Surrogate-model predictions

When a nearest-neighbor pair of a nitrogen interstitial and a beryllium interstitial in m-HfO2 is calculated with ML-predicted HSE06, the binding energy of the complex formed via Be_i(+2) + N_i(+3) → Be_i–N_i(+5) is -0.83 eV.

We ran ML-estimated HSE06 on Ag at a Si site next to substitutional Be on the Si sublattice in HfSiO4 [I41/amd] and found that its energy gain upon Ag_Si(0) + Be_Si(0) → Ag_Si–Be_Si(0) is 1.49 eV.

When Ga on In's site next to interstitial Cu in bixbyite In2O3 is calculated with surrogate HSE06, the binding energy (positive if they attract) (Fermi level at the conduction band's bottom) is 0.39 eV.

We ran ML-estimated HSE06 on Sb occupying one Zr site and a vacant Zr site side by side in HfZrO4 [Pc] (an ordered alloy) and found that its binding energy of the neutral pair is 3.17 eV.

When the nearest-neighbour configuration of a single Nb atom replacing Si and substitutional Ga on the Si site in SiGe, ordered as zinc blende (the real alloy is random) is calculated with ML-estimated HSE06, the binding energy (positive if they attract) (Ga_Si(-1) + Nb_Si(+1) → Ga_Si–Nb_Si(0)) is 0.31 eV.

When a nearest-neighbor pair of a Li_i interstitial and beryllium in place of one zirconium atom in baddeleyite (ZrO2) is calculated with ML-estimated HSE06, the binding energy of the neutral pair is 4.98 eV.

We ran ML-HSE06 on Te in place of one O atom paired with a F interstitial in α-Al2O3 and found that its fixed-charge binding energy (q = +5) is 1.51 eV.

When Hf on Al's site next to Si on N's site in wurtzite AlN is calculated with ML-HSE06, the charge-conserving binding energy for Hf_Al(+1) + Si_N(+1) → Hf_Al–Si_N(+2) is -0.27 eV.